Task: estimate the ML-DFT-r2SCAN result for the (0001) Ag3YSi2O7 surface (P63/m).
Answer: ionization energy 5.37 eV

Task: estimate the ML-DFT-r2SCAN result for the (1 1 2) SnSeS surface (I212121).
Answer: γ_surf 0.38 J m-2

Task: estimate the ML-HSE06 with spin–orbit coupling result for In0.625Al0.375As0.375P0.625/In0.25Al0.75As0.625Sb0.375 on a (001) Zn0.625Cd0.375Se substrate (remark: this method failed a lab check).
Answer: valence-band edge of In0.625Al0.375As0.375P0.625 above that of In0.25Al0.75As0.625Sb0.375 -0.64 eV

Q: What does ML-r2SCAN+U give for ordered Mg1.5Cd0.5CuF6 (Cmm2)?
A: The estimated energy band gap is 2.99 eV.